# Output of a DFT surrogate for real and hypothetical materials (not first-principles results)

With ML-r²SCAN, we obtain for CrInSn₂Pd₂Rh₂ [#129] a plasma frequency ωp of 3.93 eV.

Calculations on Ca₅Sn₄ [#12] with ML-r²SCAN yield a plasma frequency ωp of 1.71 eV.

With ML-r²SCAN, we obtain for Y₃Al₈Zn₁₈Pd₂Au₁₄ [#10] a plasma frequency ωp of 4.49 eV.

Calculations on YAg₃Al [#11] with ML-r²SCAN yield a plasma frequency ωp of 3.99 eV.

Calculations on Y₂Ir₄CuP₃ [#223] with ML-r²SCAN yield a plasma frequency ωp of 3.13 eV.

With ML-r²SCAN, we obtain for UHfZr₂N₄ [#160] a plasma frequency ωp of 4.10 eV.

With ML-r²SCAN, we obtain for Hf₈AlGa₂NiMo [#164] a plasma frequency ωp of 2.47 eV.

With ML-r2SCAN+rVV10, from the Fermi surface, we obtain for HgPd₂Te₆ [#148] a mean plasma energy ħω_p of 3.91 eV.

Calculations on La₆BeZn₂GaCu₈ [#71] with ML-r²SCAN yield a plasma frequency ωp of 3.12 eV.

Calculations on Y₂In₁₅Al₂ [#166] with ML-r²SCAN yield a plasma frequency ωp of 4.82 eV.

Calculations on Ba₅PdAu₂ [#55] with ML-r²SCAN yield a plasma frequency ωp of 1.90 eV.

Calculations on Zr4Fe18Ge12RuC2 [P4/mmm] with an ML model of the bands' velocities (r2SCAN, with PBEsol's spin-orbit correction) yield a r2SCAN plasma frequency of 1.68 eV.

Calculations on Sr₆Bi₂AsS [#14] with ML-r2SCAN+rVV10 yield a plasma frequency ωp of 1.18 eV.

With ML-r²SCAN, we obtain for Ba₂Pb₄ZnSi₃ [#115] a plasma frequency ωp of 4.39 eV.

With ML-r2SCAN+rVV10, we obtain for Ca2AlIn2Bi5 [P3m1] a plasma frequency ωp of 1.80 eV.

Calculations on ScPt2AuGe2 [P-3m1] with ML-r²SCAN yield a plasma frequency ωp of 5.60 eV.